# Properties predicted by machine learning for real and hypothetical materials (not simulated directly)

Ga2RaSe6Si in P1 | ML-r²SCAN and r²SCAN+rVV10 | high-frequency dielectric constant ε∞: 6.1
BaMgCoF6 in C2/c | ML-HSE06 | high-frequency dielectric constant ε∞: 2.1
Al2LiNaTe4 in I-42m | ML-r2SCAN | ε_elec from r2SCAN: 5.6
AtCd2P in I-42d | ML-r²SCAN+rVV10 and HSE06 | high-frequency dielectric constant ε∞: 7.1
KNd2CuS4 in Cmcm | ML-r2SCAN | high-frequency dielectric constant ε∞: 6.0
NaAlGa11Cu7O22 in P1 | ML-r2SCAN | high-frequency dielectric constant ε∞: 4.5
BeO3Zn2 in Cmc21 | ML-r²SCAN and r²SCAN+rVV10 | high-frequency dielectric constant ε∞: 3.7
LiGaTe2 in P41212 | ML-r2SCAN | ε_elec from r2SCAN: 6.5